Predictions of a model fitted to DFT for real and hypothetical materials:

With ML-r2SCAN+rVV10 with HSE06 band edges, we obtain for tetragonal Ga2Te5 (100) on tetragonal AgInS2 (110) a valence offset (film less substrate) of 0.0 eV.

Calculations on Sr3Eu2Bi4O12 (R3m) (temperature: 300 K) with ML-r2SCAN yield an isotopically pure lattice thermal conductivity of 1.9 W/(m K).

With ML-r2SCAN, we obtain for the point defect V_Ge^{×} in ZrNbAg2Ge4 (P4mm) (Ge-rich regime) a formation energy of 1.4 eV.

Calculations on the (111) surface plane of AuCu3 (Pm-3m) with ML-RPBE yield an adsorption energy of OH by RPBE of 0.4 eV.

With an ML model of a learned potential, we obtain for amorphous Si24Ge16S60 a density of 2.1 g/cm³.

With ML-r2SCAN+U, we obtain for Ni15Ti4O24 (P-3m1) (temperature: 300 K) an isotopically pure lattice thermal conductivity of 12 W/(m K).

With ML-r2SCAN+rVV10 with HSE06 band edges, we obtain for antifluorite Na2O (110) on cubic LaAlO3 (110) a valence offset (film less substrate) of 0.2 eV.

Calculations on SrGe(PO4)2 (C2/m) with ML-r2SCAN yield an electronic permittivity of 2.8.